{"formula": "Ba2Bi2O7", "sg": "Imma", "case": "Cl_O center", "xc": "ML-r2SCAN with HSE06 band edges", "remark": "further charges may be stable", "E(+/0) - E_VBM [eV]": 1.39}
{"formula": "LiInCeS4", "sg": "Imma", "case": "La on Ce's site", "xc": "ML-r2SCAN with HSE06 band edges", "remark": "further charges may be stable", "E(+/0) - E_VBM [eV]": 0.43}